Estimates for ideal, clean interfaces

ML-estimated r2SCAN+rVV10 run on film of LaPb3 (110) on ScGe (010) finished: work of separation per unit area = 1.28 J m⁻²
ML-estimated r2SCAN+rVV10 run on Ni(111) on TiC(110) (rock salt structure) (remark: this method has passed no lab check, and failed one on pairs that react) finished: interface separation energy = 4.84 J m⁻²
ML-estimated r2SCAN+rVV10 run on P6/mmm YSi2(10-11) on Fm-3m KF(100) (remark: this method failed a lab check: work of separation) finished: work of separation per unit area = 0.41 J m⁻²
ML-estimated r2SCAN+rVV10 run on film of Ti3Se4 (10-10) on Nb2Se3 (10-1) finished: work of separation per unit area = 1.61 J m⁻²
ML-estimated r2SCAN+rVV10 run on film of Si2N2O (110) on TiS3 (001) finished: work of separation per unit area = 0.5 J m⁻²
ML-estimated r2SCAN+rVV10 run on film of CuSe2 (001) on CuSbS2 (001) (remark: this method failed a lab check: work of separation) finished: work of separation per unit area = 0.61 J m⁻²
ML-estimated r2SCAN+rVV10 run on film of trigonal SiO2 (01-11) on hexagonal CdS (11-20) finished: work of separation per unit area = 0.62 J m⁻²
ML-estimated r2SCAN+rVV10 run on film of Ti2O (01-11) on ScPt3 (100) finished: work of separation per unit area = 4.41 J m⁻²
ML-estimated r2SCAN+rVV10 run on Fd-3m YIr2(110) on Cmcm YSi(010) finished: work of separation per unit area = 3.68 J m⁻²
ML-estimated r2SCAN+rVV10 run on film of Lu (10-10) on Sr4As2O (001) (remark: this method failed a lab check: work of separation) finished: work of separation per unit area = 1.15 J m⁻²
ML-estimated r2SCAN+rVV10 run on film of KAs (001) on monoclinic HfO2 (11-1) finished: work of separation per unit area = 0.5 J m⁻²
ML-estimated r2SCAN+rVV10 run on film of LaBi (100) on BaNiO3 (10-10) (remark: this method failed a lab check: work of separation) finished: work of separation per unit area = 1.31 J m⁻²
ML-estimated r2SCAN+rVV10 run on I4mm Pb2ZrTiO6(100) [perovskite (110)] on Pnma LaScO3(001) finished: work of separation per unit area = 3.17 J m⁻²
ML-estimated r2SCAN+rVV10 run on film of SrS (100) on CuRhO2 (10-11) finished: work of separation per unit area = 0.97 J m⁻²
ML-estimated r2SCAN+rVV10 run on film of ScRh3 (110) on Ti2GaN (0001) finished: work of separation per unit area = 5.33 J m⁻²
ML-estimated r2SCAN+rVV10 run on film of Nb3B2 (100) on tetragonal YSi2 (103) finished: work of separation per unit area = 3.33 J m⁻²
ML-estimated r2SCAN+rVV10 run on film of NiB (110) on TbZn (110) finished: work of separation per unit area = 3.32 J m⁻²
ML-estimated r2SCAN+rVV10 run on film of Pt (111) on Ru7B3 (0001) finished: work of separation per unit area = 4.59 J m⁻²
ML-estimated r2SCAN+rVV10 run on Ga(010) on Y2Si2O7(110) (thortveitite structure) (remark: this method failed a lab check: a work of adhesion's change between two substrates) finished: interface separation energy = 0.73 J m⁻²
ML-estimated r2SCAN+rVV10 run on film of RuAl (100) on NbRuSb (110) (remark: this method failed a lab check: work of separation) finished: work of separation per unit area = 4.38 J m⁻²
ML-estimated r2SCAN+rVV10 run on I-42m V3S(110) on Fm-3m Li3Sb(110) (remark: this method failed a lab check: work of separation) finished: work of separation per unit area = 1.32 J m⁻²
ML-estimated r2SCAN+rVV10 run on film of Ti3Al (0001) on YSi (010) finished: work of separation per unit area = 2.26 J m⁻²
ML-estimated r2SCAN+rVV10 run on film of TmTl (100) on NbTe2 (10-1) finished: work of separation per unit area = 1.99 J m⁻²
ML-estimated r2SCAN+rVV10 run on film of Mo2N (001) on PdAs2 (100) finished: work of separation per unit area = 2.69 J m⁻²
ML-estimated r2SCAN+rVV10 run on film of SnF3 (110) on AgInSe2 (110) finished: work of separation per unit area = 0.33 J m⁻²
ML-estimated r2SCAN+rVV10 run on P6/mmm ThNi2(0001) on Pmmn Ag3Sn(100) finished: work of separation per unit area = 2.51 J m⁻²
ML-estimated r2SCAN+rVV10 run on film of NiAl (111) on PdAs2 (110) finished: work of separation per unit area = 2.5 J m⁻²
ML-estimated r2SCAN+rVV10 run on film of Co2FeSi (110) on ScAuSn (110) (remark: this method failed a lab check: work of separation) finished: work of separation per unit area = 2.89 J m⁻²
ML-estimated r2SCAN+rVV10 run on Pm-3m BaNbO3(111) on R-3 ZnTiO3(0001) (remark: this method failed a lab check: work of separation) finished: work of separation per unit area = 2.47 J m⁻²
ML-estimated r2SCAN+rVV10 run on MoB (112) (α-MoB type) covered by Ga (010) (remark: this method has passed no lab check, and failed one on pairs that react) finished: interface separation energy = 2.63 J m⁻²
ML-estimated r2SCAN+rVV10 run on I41/amd TiO2(112) on P-3m1 Er2O2Se(01-11) finished: work of separation per unit area = 0.85 J m⁻²
ML-estimated r2SCAN+rVV10 run on P-43m Cu3TaTe4(100) on Fm-3m Ba2MgWO6(100) finished: work of separation per unit area = 0.97 J m⁻²